# Machine-learning estimates for known or invented materials (not simulated directly)

At the ML-r²SCAN+rVV10 with HSE06 band edges level, Cu vacancy in Cu2MgSiTe4 in I-42m (remark: further charges may be stable) shows an acceptor ionization energy (-1/0) of 0.05 eV.

At the ML-DD-RSH-CAM level, Li substituting for Mg (LiMg) in magnesium germanium nitride (MgGeN₂) in I-42d (remark: further charges may be stable) shows an acceptor ionization energy (-1/0) of 1.49 eV.

At the ML-r²SCAN+rVV10 with HSE06 band edges level, Mg substituting for Na (MgNa) in elpasolite Cl₆Cs₂ErNa (remark: further charges may be stable; 4f levels left out) shows an acceptor ionization energy (-1/0) of 6.34 eV.

At the ML-HSE06 level, As substituting for Se (AsSe) in Cu₃GaIn₂Se₆ in C2 (remark: further charges may be stable) shows an acceptor ionization energy (-1/0) of 0.16 eV.

At the ML-r²SCAN+rVV10 with HSE06 band edges level, an Ag-on-Mg antisite defect (AgMg) in AgGaMg₂Se₄ in I-42m (remark: further charges may be stable) shows an acceptor ionization energy (-1/0) of 0.90 eV.

According to ML-DD-RSH-CAM, a S vacancy defect (VS) in Ag₂BeS₄Si in P2₁/c (remark: further charges may be stable) has an acceptor ionization energy (-1/0) of 3.09 eV.

At the ML-HSE06 level, Cd substituting for Sn (CdSn) in PSnTe₃ in R-3 (remark: further charges may be stable) shows an acceptor ionization energy (-1/0) of 0.58 eV.

According to ML-r²SCAN with HSE06 band edges, Li substituting for Mg (LiMg) in As₄BaMg₅ in P-3m1 (remark: further charges may be stable) has an acceptor ionization energy (-1/0) of 0.00 eV.